Task: estimate the ML-DFT-HSE06 result for Ge–Se–S glass (32 at.% Ge, 30 at.% Se and 38 at.% S) (remark: a learned potential made the glass).
Answer: predicted E_gap (excl. tail states) 2.6 eV

Task: estimate the ML-DFT-r2SCAN result for amorphous Mg39Si31Al15Ti15 oxide (remark: a learned potential made the glass).
Answer: predicted E_gap (incl. tail states) 3.4 eV

Task: estimate the ML-r2SCAN+D3 result for Ge–Si–Te–Se glass (28 at.% Ge, 8 at.% Si, 32 at.% Te and 32 at.% Se) (remark: a learned potential made the glass).
Answer: predicted E_gap (excl. tail states) 1.2 eV

Task: estimate the ML-DFT-r2SCAN result for Y-Ga-Al-O-N glass (cation ratio Y:Ga:Al = 41:39:20, N/(N+O) = 0.2) (remark: a learned potential made the glass).
Answer: predicted E_gap (incl. tail states) 3.0 eV

Q: What does ML-DFT-r2SCAN give for amorphous Co55Sc26Y13Ti6 oxide (remark: a learned potential made the glass)?
A: The predicted E_gap (incl. tail states) is 2.9 eV.

Q: What does ML-r2SCAN+D3 give for amorphous Ga9Si4Te87 (remark: a learned potential made the glass)?
A: The predicted E_gap (excl. tail states) is 0.9 eV.

Q: What does ML-r2SCAN+D3 give for Sb–Se glass (18 at.% Sb and 82 at.% Se) (remark: a learned potential made the glass)?
A: The predicted E_gap (excl. tail states) is 1.1 eV.

Q: What does ML-DFT-HSE06 give for AlSiTaOx glass (Al:Si:Ta = 51:30:19) (remark: a learned potential made the glass)?
A: The predicted E_gap (incl. tail states) is 5.1 eV.

Task: estimate the ML-DFT-r2SCAN result for SiTiAlOx glass (Si:Ti:Al = 52:25:23) (remark: a learned potential made the glass).
Answer: predicted E_gap (incl. tail states) 3.1 eV

Q: What does ML-DFT-HSE06 give for SiSrOx glass (Si:Sr = 96:4) (remark: a learned potential made the glass)?
A: The predicted E_gap (incl. tail states) is 5.9 eV.

Task: estimate the ML-DFT-HSE06 result for Ge–Te–S glass (47 at.% Ge, 26 at.% Te and 27 at.% S) (remark: a learned potential made the glass).
Answer: predicted E_gap (excl. tail states) 1.6 eV

Q: What does ML-DFT-r2SCAN give for amorphous Al57Mg22Si17Ti4 oxide (remark: a learned potential made the glass)?
A: The predicted E_gap (incl. tail states) is 3.5 eV.

Q: What does ML-DFT-HSE06 give for amorphous Al92La8 oxynitride with 27% N (remark: a learned potential made the glass)?
A: The predicted E_gap (incl. tail states) is 4.0 eV.

Task: estimate the ML-DFT-r2SCAN result for amorphous S64Mo36 oxynitride with 31% N (remark: a learned potential made the glass).
Answer: predicted E_gap (incl. tail states) 1.9 eV

Task: estimate the ML-r2SCAN+D3 result for Ge–Te–Se glass (10 at.% Ge, 72 at.% Te and 18 at.% Se) (remark: a learned potential made the glass).
Answer: predicted E_gap (excl. tail states) 1.0 eV

Task: estimate the ML-DFT-HSE06 result for Ge–Te–S glass (40 at.% Ge, 7 at.% Te and 53 at.% S) (remark: a learned potential made the glass).
Answer: predicted E_gap (excl. tail states) 2.3 eV